Machine-learning estimates, not calculations

{"formula": "I4/mcm Ta2Si(101) on P-3m1 CaZn2As2(10-11)", "xc": "ML-estimated r²SCAN+rVV10", "remark": "this method failed a lab check: work of separation", "W_sep [J m⁻²]": 2}
{"formula": "V(110)/Ta₂O₅(110) interface", "xc": "ML-estimated r²SCAN+rVV10", "remark": "this method failed a lab check: a work of adhesion's change between two substrates", "W_sep [J m⁻²]": 2.5}